Estimated by a model fitted to DFT

* zinc-blende GaP [F4̄3m], arsenic hopping between interstitial positions, q = +1: surrogate hybrid DFT (HSE06) migration barrier 0.77 eV
* bulk 2H-WSe₂ [P6₃/mmc], hydrogen hopping between interstitial positions, q = -1: estimated DFT (r2SCAN) migration barrier 1.01 eV
* ZnSe [F-43m], Ti migration by the interstitial mechanism, zinc-blende, charge +1: ML-hybrid DFT (HSE06) migration barrier 1.3 eV
* WC-type TaN [P6̄m2], diffusion of tantalum-site chlorine via tantalum vacancies: ML-DFT (r2SCAN) migration barrier 3.63 eV